Wherever a method is named below, the value is a machine-learned estimate of what it would give, not a calculation or measurement. Some random noise has been added.

The entry for substitutional carbon at the Si(001) face beneath a layer of amorphous Ta₀.₉Nb₀.₁O₂.₅ (remark: an idealized interface; a learned potential made the glass) records the ML-estimated r2SCAN meta-GGA segregation energy as about -1.1 eV.
In ML-estimated r2SCAN meta-GGA, the dopant segregation energy (best interface site relative to the semiconductor interior, negative if the interface is preferred) associated with one nickel atom in an interstitial position placed at the TaPd₂ (relaxed from COD 1523675)-on-Ge(110) interface (remark: an idealized interface) is about -2.0 eV.
For phosphorus at a site normally held by Si at the junction of PtZn (relaxed from COD 1522602) and Si(001) (remark: an idealized interface), the ML-estimated r2SCAN meta-GGA segregation energy (final minus initial energy as the dopant leaves the semiconductor interior for the best interface site) is -1.1 eV.
In this work, the dopant segregation energy for an interstitial boron atom at an interface site in the YB₁₂/Si(110) stack (remark: an idealized interface) at the ML-estimated r2SCAN meta-GGA level is -2.84 eV.
We report the ML-estimated r2SCAN meta-GGA segregation energy (energy change on moving the dopant from inside the semiconductor to its most stable interface site) for one tungsten atom in an interstitial position at the boundary between Si(001) and a film of YGa₂ (remark: an idealized interface) as about -2.35 eV.
Based on ML-estimated r2SCAN meta-GGA, the interfacial dopant segregation energy for substitutional tellurium on the Si site at the HfGe₂/Si(110) interface (remark: an idealized interface) is estimated at -2.2 eV.
Note that the ML-estimated r2SCAN meta-GGA segregation energy (negative when the best interface site is more stable than a site inside the semiconductor) for oxygen at an interstitial site located at the SiGe(001)/NiSi₂ (fluorite type) boundary (remark: an idealized interface) is -0.7 eV.
For the zinc-on-Ge substitution in the interfacial region of Ca₅Si₃/Ge(111) (remark: an idealized interface), the segregation energy (negative when the best interface site is more stable than a site inside the semiconductor) at the ML-estimated r2SCAN meta-GGA level of theory is -0.60 eV.
[ML-estimated r2SCAN meta-GGA] The best-site segregation energy (interface minus semiconductor interior) for a single tantalum interstitial located at the Si(001)/amorphous Y₂O₃ boundary (remark: an idealized interface; a learned potential made the glass) is 0.2 eV.
Evaluating the dopant segregation energy (positive if the dopant prefers the semiconductor interior to every interface site) for selenium substituting for Si at the SiGe(110) face beneath a layer of Ta (remark: an idealized interface) with ML-estimated r2SCAN meta-GGA gives about -2.41 eV.
Estimated interface segregation energy (lowest-energy interface site minus semiconductor bulk site) for an extra copper atom between lattice sites located at the Si(111)/Y₂In boundary (remark: an idealized interface) (ML-estimated r2SCAN meta-GGA): -1.9 eV.
Within the ML-estimated r2SCAN meta-GGA approximation, the best-site segregation energy for the Mo_i defect in the interfacial region of amorphous AlLaO₃/Ge(001) (remark: an idealized interface; a learned potential made the glass) takes the value -0.9 eV.
For a system consisting of an extra gold atom between lattice sites at the plane of contact between Sb and Si(110) (remark: an idealized interface), the ML-estimated r2SCAN meta-GGA interfacial segregation energy is about -2.4 eV.
